Q: What does ML-r2SCAN with HSE06 band edges give for an oxygen antisite on the chlorine site in ClErMoO4 (space group C2/m, No. 12) (remark: further charges may be stable; 4f levels left out)?
A: The (1+/0) level relative to the valence band maximum is 1.51 eV.

Q: What does ML-r2SCAN+rVV10 with HSE06 band edges give for P63/mmc Dy(0001) on F-43m BeSe(100) (remark: this method failed a lab check; 4f levels left out)?
A: The Schottky barrier Φ_n is 1.16 eV.

Task: estimate the ML-r2SCAN+rVV10 result for amorphous Si21.8Ta9.1Zr2.7O55.8N10.6 (remark: a learned potential made the glass).
Answer: Young's modulus 88 GPa

Task: estimate the ML-HSE06 result for FrKN4 (space group I41/amd).
Answer: predicted band gap 0.00 eV

Q: What does ML-r2SCAN give for Ag7BiMg8 (space group P4/mmm, No. 123)?
A: The formation enthalpy is -0.17 eV/atom.

Q: What does ML-r2SCAN+rVV10 and HSE06 give for CaCl8Ga2 (space group P2/c, No. 13)?
A: The high-frequency relative permittivity is 2.67.

Q: What does ML-r2SCAN give for Ba4Y6Cu15Si20Pd5 (space group P-6m2)?
A: The bulk modulus B_0 is 104 GPa.

Task: estimate the ML-r2SCAN+rVV10 result for amorphous Si30.9Li7.2B2O43.1N16.8 (remark: a learned potential made the glass).
Answer: energy of formation from the elements -2.31 eV/atom

Q: What does ML-HSE06 give for a vacancy on the sulfur sublattice in Al2Cr3CuS8 (space group R3m, No. 160) (remark: further charges may be stable)?
A: The (0/1-) level relative to the valence band maximum is 1.70 eV.

Q: What does ML-r2SCAN give for Al4Ga3In2Ti7 (space group Fm-3m, No. 225)?
A: The Drude plasma frequency is 1.68 eV.

Task: estimate the ML-r2SCAN+rVV10 result for C5Re4Ti3 (space group P63/mmc, No. 194).
Answer: bulk modulus B_0 338 GPa

Task: estimate the ML-r2SCAN result for Ca4MgPd5 (space group Pbam, No. 55).
Answer: predicted band gap 0.00 eV

Q: What does ML-r2SCAN give for AuGaO5Si (space group Pnma, No. 62)?
A: The effective mass of holes is 3.00 m_0.

Task: estimate the ML-r2SCAN result for a neutral vacancy on the holmium sublattice in GeHoSc (space group I4/mmm, No. 139) (holmium chemical potential at its upper limit).
Answer: defect formation energy 2.99 eV

Task: estimate the ML-r2SCAN+rVV10 result for amorphous In72Fe28 oxide (remark: a learned potential made the glass).
Answer: energy of formation from the elements -1.85 eV/atom

Q: What does ML-r2SCAN+rVV10 give for Na2Ba4O5 (space group P-3m1)?
A: The predicted band gap is 2.85 eV.

Q: What does ML-r2SCAN+U give for Fe2O14P4Ra (space group P-1, No. 2)?
A: The formation enthalpy is -2.50 eV/atom.

Task: estimate the ML-r2SCAN result for NiOSe (space group P213, No. 198).
Answer: bulk modulus B_0 116 GPa

Q: What does ML-r2SCAN give for a (100)-oriented surface of potassium uranate (K2UO4) (space group Pbam, No. 55) (from the bulk band edges)?
A: The ionization energy is 4.66 eV.

Task: estimate the ML-DD-RSH-CAM result for yttrium incorporated on the mercury sublattice in HgMg2S4Zn (space group I-42m, No. 121) (remark: further charges may be stable).
Answer: (1+/0) level relative to the valence band maximum 3.44 eV

Q: What does ML-r2SCAN give for the Cu–Bi exchange defect in Bi2CuHo (space group P4/nmm, No. 129) (charge: 0)?
A: The close anti-site pair energy is 2.45 eV.

Q: What does ML-r2SCAN give for the Ta3Ru/a-HfO2 interface (remark: a learned potential made the glass; this method failed a lab check)?
A: The effective work function is 3.78 eV.

Task: estimate the ML-r2SCAN+rVV10 result for tetragonal SrMoO4(001) on a cubic MgS(100) substrate (remark: this method failed a lab check).
Answer: work of separation 0.85 J/m2

Q: What does ML-r2SCAN give for InRu2Zn (space group P4/mmm, No. 123)?
A: The Drude plasma frequency is 5.70 eV.